Properties predicted by machine learning for real and hypothetical materials.

## Tb3Rh4Si4 (Immm, No. 71)
ML-r2SCAN results
formation energy with spin-orbit coupling: -1.12 eV/atom

## CaSmAlO4 (Cm)
ML-r2SCAN results
formation energy with spin-orbit coupling: -3.44 eV/atom

## Hf2Zn2Al (P4/mbm)
ML-r2SCAN results
formation energy with spin-orbit coupling: -0.32 eV/atom

## Y6Sn5Bi3Te4O3 (P1, No. 1)
ML-r²SCAN+rVV10 results
formation energy with spin-orbit coupling: -1.57 eV/atom

## Cs2HfFCl5 (I4mm, No. 107)
ML-r²SCAN+rVV10 results
formation energy with spin-orbit coupling: -2.64 eV/atom

## La3SiSb (Cmcm, No. 63)
ML-r²SCAN+rVV10 results
formation energy with spin-orbit coupling: -0.96 eV/atom

## Ba2Ag4SnP3 (P-4m2, No. 115)
ML-r²SCAN+rVV10 results
formation energy with spin-orbit coupling: -0.49 eV/atom

## CuPd3Al (Cmcm, No. 63)
ML-r2SCAN results
formation energy with spin-orbit coupling: -0.56 eV/atom

## Ca2Ni4Ga3Sn (P-4m2, No. 115)
ML-r2SCAN results
formation energy with spin-orbit coupling: -0.41 eV/atom

## Ti3Ge4 (R-3, No. 148)
ML-r2SCAN results
formation energy with spin-orbit coupling: -0.48 eV/atom

## MgZr4Zn5 (P4/mmm, No. 123)
ML-r2SCAN results
formation energy with spin-orbit coupling: -0.25 eV/atom

## ZrVSn2 (P4/mmm, No. 123)
ML-r2SCAN results
formation energy with spin-orbit coupling: -0.27 eV/atom